Machine-learning estimates, not calculations

| compound | functional | remark | work per unit area to separate the interface into two free surfaces [J/m2] |
|---|---|---|---|
| titanium aluminide (110) (P4/mmm)/AgScO₂(011̄2) (R3̄m) interface | estimated r²SCAN+rVV10 | this method failed a lab check: work of separation | 2.15 |